These calculated values have been blurred a little, so none is exact

Q: What does approximate HSE06 give for the (v_Hf + v_O) complex in HfO2 [Pca2_1, #29] (remark: the host may rearrange around v_Hf–v_O(+2); a lower state of v_Hf–v_O(+2) may be missing; the host may rearrange around v_Hf–v_O(+1))?
A: The (2+/1+) charge transition level above the VBM is 1.11 eV.

Q: What does approximate HSE06 give for the (Al_Si + Si_C) complex in 4H-SiC (remark: Al_Si–Si_C(+5) may not be converged; Al_Si–Si_C(+4) may not be converged)?
A: The (5+/4+) charge transition level above the VBM is 0.01 eV.